Estimates, from a fitted model

Each compound, then its ML-estimated band gap energy [eV]
Ba7H12Br2: 3.51
Fe1.08Te0.7Se0.3: 0.54
SmLi3Sb2: 0.51
AgAsSe: 0.68
CdBeGeS4: 3.32
PtPb2Br6: 2.06
YCa2SbO6: 4.17
GeTiTe3: 0.13
Eu4Li2Na2Sb2O13: 3.10
Na3MnSe4Au: 1.30
Sm2S0.85Mo0.15O2: 2.72
Li2MnSe2O6: 4.10
ZnIn2Se3.29Te0.71: 1.71
Cu0.95Ba0.05CrO2: 3.10
Cs2AgBi0.26Sb0.74Br6: 2.14
Mg4KAs3: 1.44
MgSb: 0.73
chalcopyrite magnesium germanium diarsenide: 1.50
CuHg3(SeF2)2: 1.90
Co0.08Ru0.92Br3 (P63/mcm): 1.19
Ga3.39Cu0.5Se0.61: 1.02
LiNb3In4O12: 3.01
GdCr4BO9: 2.90
ZnNa2GeS4: 3.22
Cd0.95Zn0.05Se: 1.76
In4Sb3S10: 1.72
AlY4SbS9: 2.14
SrGeS2: 2.22
NiSr2Si2O7: 4.99
AgGeAuS3: 1.89
AgSb0.98In0.02S2: 1.80
CdTe0.2S0.8: 1.86